Machine-learning estimates (not simulated directly).

Calculations on Sr3Co2RhO9 (space group C2, #5) with ML-r²SCANh yield a static dielectric constant κ of 34.5.

With ML-r²SCAN+rVV10, we obtain for K4U2Se5I4Br2 (space group C2, #5) a valence-band hole effective mass of 3.16 mₑ.

With ML-DFT-r2SCAN, we obtain for the (012) surface of Mo6O (space group Fddd) a surface energy of 2.63 J m⁻².

With ML-r²SCAN+rVV10, we obtain for a neutral Na vacancy in NaAlSnP2 (space group Pnma) (Na-rich) a defect formation enthalpy ΔH_f of 2.02 eV.

Calculations on YNi2(100) (Fd-3m)/LiF(100) (Fm-3m) with ML-r²SCAN+rVV10 (remark: this method failed a lab check) yield a work of separation (WoS) of 0.54 J m⁻².

Calculations on a (001)-oriented surface of La4N2Te2S (space group C2221, #20) (from the bulk band edges) with ML-DFT-HSE06 yield an ionisation energy of 5.29 eV.

Calculations on a (10-3)-oriented surface of Ag2CdZn3Ga2O8 (space group P1, #1) with ML-DFT-r2SCAN yield a surface energy of 0.97 J m⁻².

Calculations on SrRu2RhB2 (space group P4mm, #99) with ML-DFT-r2SCAN yield a shear modulus μ of 63 GPa.

Calculations on the LiF(100) (Fm-3m)/As2Te3(201) (C2/m) heterointerface with ML-r²SCAN+rVV10 with HSE06 band edges yield an E_v(LiF) - E_v(As2Te3) of -4.49 eV.

Calculations on a-Te24S76 with ML-r²SCAN+D3 (remark: a learned potential made the glass) yield a predicted band gap E_g excluding band-tail states of 1.52 eV.

With ML-DFT-r2SCAN, we obtain for a Ti3Rh5 contact on β-Ga2O3(100) an interface energy of -0.42 J m⁻².

Calculations on Mg4Ga5Si2 (space group C2/m) with ML-DFT-r2SCAN yield a predicted E_gap of 0.00 eV.

With ML-DFT-r2SCAN, we obtain for the (110) surface of Li3YN2 (space group Ia-3) (from the bulk band edges) an ionisation energy of 3.25 eV.

With ML-r²SCAN+rVV10, we obtain for Os(0001) bonded to TaSi2(11−21) (remark: this method failed a lab check) an interfacial cleavage energy of 4.90 J m⁻².

Calculations on BaSrOTe (space group P4/nmm, #129) with ML-DFT-r2SCAN yield a compression modulus of 40.6 GPa.

With ML-DFT-r2SCAN, we obtain for Fe4Rh4Ir5 (space group I4/m) a compression modulus of 262 GPa.